# Values estimated by a neural network for known or invented materials

According to ML-r2SCAN meta-GGA, tetragonal Al5InSb (P4/mmm) has a shear modulus μ of 16.0 GPa.

According to ML-HSE06 + SOC, the AlAs–ZnS0.5Se0.125Te0.375 heterointerface (substrate: GaAs(110)) (remark: this method failed a lab check) has a valence band offset of AlAs with respect to ZnS0.5Se0.125Te0.375 of 0.12 eV.

According to ML-r²SCAN with HSE06 band edges, H on Ba's site in HBa2ReN4 (P21/m) (in the growth that favours it most) (remark: further charges may be stable) has an energy of defect formation with the Fermi level at the gap centre of 2.33 eV.

According to ML-r2SCAN meta-GGA, the (001) surface of La2Ir3Al5 (Ibam) has a work function Φ of 3.47 eV.

According to ML-r²SCAN with HSE06's shift, amorphous Si57W35B8 oxynitride with 59% N (remark: a learned potential made the glass; this method failed a lab check) has a predicted Tauc gap of 3.32 eV.

At the ML-r2SCAN meta-GGA level, monoclinic Y3Pt4Ge6 (P21/m) (remark: without LO-TO splitting) shows a top zone-centre optical mode of 257 cm⁻¹.

At the ML-r2SCAN meta-GGA level, the (1 0 1) tetragonal YbNi4Si4 surface (I422) shows a work function Φ of 4.24 eV.

At the ML-r²SCAN and r²SCAN+rVV10 level, trigonal NaSc2PS2 (P-3m1) shows an ε_inf of 8.3.

According to ML-HSE06 hybrid DFT, F on the Te site in hexagonal Ba3Te2O9 (P63/mmc) (remark: further charges may be stable) has a (-/0) level relative to the valence band maximum of 1.92 eV.

According to ML-r²SCAN+rVV10, amorphous Si80Ca17Nb3 oxide (remark: a learned potential made the glass) has a mass density of 2.49 g/cm³.

According to ML-HSE06 + SOC, Al0.5Ga0.5As/AlAs on In0.4375Ga0.5625As(001) (remark: this method failed a lab check) has a valence band offset of Al0.5Ga0.5As with respect to AlAs of 0.30 eV.

According to ML-r2SCAN meta-GGA, monoclinic YAlSe2Cl2 (P2/c) has a formation energy from the elements of -1.88 eV atom⁻¹.